Compound & Symmetry & Theory & Estimated bandgap [eV] \\
\hline
Ti2Mo3Co4CuGe5 & R3m & ML-HSE06 & 0.26 \\
Li3In3Se2S4 & Pnma & ML-HSE06 & 2.44 \\
Mg5O4Br2 & C2 & ML-DD-RSH-CAM with spin-orbit coupling & 6.62 \\
KLa2SbO6 & P1 & ML-HSE06 & 4.84 \\
Ca12Cr3Mo2F22 & P-43m & ML-HSE06 & 1.71 \\
BaRhF6 & R-3 & ML-GW (G0W0@r2SCAN) & 2.78 \\
Na3U3HfTe8 & R-3m & ML-HSE06 & 0.15 \\
Cs2Rb5O2Cl3 & I4/mmm & ML-HSE06 & 1.97 \\
C11H7ClFN3O & Cc & ML-HSE06 & 3.72 \\
NaLi2VO4 & Pnma & ML-HSE06 & 5.75 \\
In2CoTe2Se2 & Cm & ML-HSE06 & 1.71 \\
K3In2Ga4Ge7As4 & P21/m & ML-HSE06 & 0.03 \\
Th4TiGe4WN14 & P1 & ML-HSE06 & 3.44 \\
NiSiSe & Pca21 & ML-HSE06 & 0.13 \\
Sr2ScCu2F11 & I4/mcm & ML-GW (G0W0@r2SCAN) & 6.12 \\
Ba3Sr3Ga5Ni3Rh2 & I-4m2 & ML-HSE06 & 0.00 \\
Rb4Re2O9 & P1 & ML-DD-RSH-CAM with spin-orbit coupling & 6.72 \\
SnPuF5 & C2/c & ML-HSE06 & 3.08 \\
InVMo2O8 & P-3m1 & ML-HSE06 & 2.74 \\
CoSi2Bi2Se7 & P213 & ML-HSE06 & 2.05 \\
AgGa5S8 & F-43m & ML-DD-r2SCANH with spin-orbit coupling & 1.19 \\
Rb6MnCl8 & Fm-3m & ML-HSE06 & 5.14 \\
CuAg4Bi3SbS5 & R3 & ML-HSE06 & 0.21 \\
AuPoO4 & P21/c & ML-HSE06 & 0.08 \\